Estimated by a model fitted to DFT

We ran estimated HSE06 on N on O's site next to N on O's site in monoclinic HfO2 [P21/c] and found that its pairing energy (positive = bound) for N(O)⁻ + N(O)²⁺ ⇌ (N(O)-N(O))⁺ is 2.34 eV.